Estimated by a model fitted to DFT

At the ML-estimated r2SCAN+rVV10 level, monoclinic HfSe3(10-1) on zinc-blende ZnTe(110) shows a W_sep of 0.25 J m⁻².
At the ML-estimated r2SCAN+rVV10 level, cubic Fe4N(100) on cubic TiN(100) shows a W_sep of 3.11 J m⁻².
According to ML-estimated r2SCAN+rVV10, fcc Ag(111) on cubic Ar(100) (remark: this method failed a lab check: work of separation) has a W_sep of 0.15 J m⁻².
According to ML-estimated r2SCAN+rVV10, Fm-3m Pb(100) on Amm2 KNbO3(100) (remark: this method failed a lab check: work of separation) has a W_sep of 0.26 J m⁻².
According to ML-estimated r2SCAN+rVV10, Rh(001) on Ga2O3(010) (β-gallia structure) (remark: this method failed a lab check: a work of adhesion's change between two substrates) has a W_sep of 2.23 J m⁻².
According to ML-estimated r2SCAN+rVV10, monoclinic Ga2O3(100) on β-ThCl4(001) has a W_sep of 0.43 J m⁻².
According to ML-estimated r2SCAN+rVV10, orthorhombic CoGe2(110) on tetragonal CuMnAs(100) has a W_sep of 2.56 J m⁻².
At the ML-estimated r2SCAN+rVV10 level, cubic K2SnCl6(110) on orthorhombic ScAlO3(100) shows a W_sep of 0.5 J m⁻².